# A fitted model's guesses (not simulated directly)

Li2TlSb [Fm-3m] was studied in ML-r2SCAN, where its CBM effective mass equals 0.152 m₀.